Estimates from a network trained on simulations for materials that may not exist

Calculations on a (101) slab of PbCu4Se2 [Cmmm] with ML-PBEsol yield a work function of 4.46 eV.
With ML-r2SCAN and r2SCAN+rVV10, we obtain for TeSeO5 [P-1] an electronic permittivity of 4.23.
With an ML model of a learned potential, we obtain for Y0.57Te0.43O1.247N0.312 glass a density of 5.04 g/cm³.
With ML-r2SCAN+rVV10, we obtain for YScSb2 [P4/mmm] a mean linear thermal expansion at 300 K of 10.5 ppm/K.
With ML-r2SCAN, we obtain for MgTiPd2Cu2Al2 [P-4m2] an energy of formation of -0.53 eV/atom.
Calculations on RaSmZnPSe2 [Cmm2] with ML-r2SCAN yield an electronic permittivity by r2SCAN of 7.22.
Calculations on NaSbTe [P2_1/m] with ML-HSE06 yield an estimated band gap of 0.16 eV.
Calculations on Ga3In4Bi4 [Immm] with ML-PBEsol yield a phonon-limited resistivity at 300 K of 45.1 μΩ cm.
With ML-r2SCAN+rVV10, we obtain for In (101) on a LaScO3 (010) substrate (remark: this method failed a lab check) a work of separation of 1.19 J/m².
With ML-HSE06, we obtain for ScBi3Te6 [R-3m] an estimated band gap of 1.22 eV.
With ML-r2SCAN+rVV10, we obtain for PdO2(NO2)(NO3) [P-3] an estimated band gap of 1.46 eV.
Calculations on Ge34Sb19Se21Te26 glass with ML-r2SCAN (remark: a learned potential made the glass) yield a static dielectric constant of 30.8.
Calculations on Sc2RhSi2 [P4/mbm] with ML-r2SCAN yield a plasma frequency of 3.23 eV.
With ML-DD-RSH-CAM, we obtain for C_O in Nb2O5 [C2/m] (remark: further charges may be stable) a transition level above valence band (+1/0) of 3.81 eV.
With ML-HSE06, we obtain for V_C in C8H8BrN3O2S [P-1] (remark: further charges may be stable) a transition level above valence band (+1/0) of 0.16 eV.
Calculations on amorphous TaYO4 in contact with 4H-SiC with ML-r2SCAN with hybrid band edges (remark: a learned potential made the glass; this method failed a lab check) yield an electron barrier of 0.26 eV.
With ML-r2SCAN+D3, we obtain for amorphous Ge39Si5S35Sb21 (remark: a learned potential made the glass) a formation energy of -0.11 eV/atom.
Calculations on Pd15SnGe4 [Pmmn] with ML-r2SCAN yield an energy of formation of -0.43 eV/atom.
With ML-RPBE, we obtain for a (110) slab of Sc4TiN5 [I4/m] an adsorption energy of H by RPBE of 0.12 eV.
Calculations on Y4HoCrGe4BrO18 [P-1] with ML-r2SCAN+rVV10 yield an energy of formation of -2.79 eV/atom.
With ML-r2SCAN, we obtain for IrSnTe [P21/c] a mean electron mass of 0.78 m_e.
Calculations on Sr4N2IAt [R-3m] with ML-r2SCAN+rVV10 yield a mean electron mass of 0.49 m_e.
With ML-r2SCAN+rVV10, we obtain for R-3m PtTe (0001) on a Pm-3m BaSnO3 (100) substrate, fit 2 (remark: this method failed a lab check) a work of separation of 0.57 J/m².
Calculations on neutral V_Zr in YZr2Co6B12Ir3 [C2] (Zr-rich) with ML-r2SCAN yield a defect formation energy of 4.28 eV.